Estimated by a model fitted to DFT

According to estimated r2SCAN+rVV10, ScAl3 (100) (Pm-3m)/GdSb (100) (Fm-3m) has a work of separation of 1.51 J/m².